Estimates, from a fitted model

# ML-estimated elastic stiffness constant C12 [GPa]
Cr0.1W0.9 = 200
beryllium diphosphide (BeP2) = 48.1
Pd2SnNi = 131
P0.87Ir0.13 = 63
Mo5Ga2Mg = 130
Ca0.93Fe0.07O = 60
YbIO4 = 25.5
Fe0.18Mg0.08Al2Zn0.74Se0.03O3.97 = 170